Estimates for ideal, clean interfaces

compound, theory, work of separation W_sep [J/m²]
TaRu(101) (P4/mmm)/WC(10-10) (P-6m2), ML-r²SCAN+rVV10, 5.19